Ba$_{3}$SnO$_{4}$ [No. 31] by ML-HSE06 → predicted energy gap 2.99 eV
PtTe$_{2}$ monolayer contacted by AuAl$_{2}$(111) by ML-r²SCAN+rVV10 with HSE06 band edges (remark: this method failed a lab check) → Schottky barrier Φ$_{n}$ 0.79 eV
orthorhombic Sb$_{2}$Se$_{3}$(100) on cubic GaP(110), lattice match 2 by ML-r²SCAN+rVV10 with HSE06 band edges → VBM of the film relative to the substrate -0.40 eV
ordered Cs$_{0.5}$Rb$_{0.5}$SH [No. 6], T = 300 K by ML-r²SCAN+rVV10 → κ$_{L}$ (isotopically pure) 0.65 W/(m K)